Surrogate-model predictions

Task: estimate the surrogate HSE06 result for the Be_In–Mo_In pair in bixbyite In2O3.
Answer: complex binding energy (Be_In′ + Mo_In^{••} ⇌ (Be_In–Mo_In)^{•}, energy released on pairing) 1.04 eV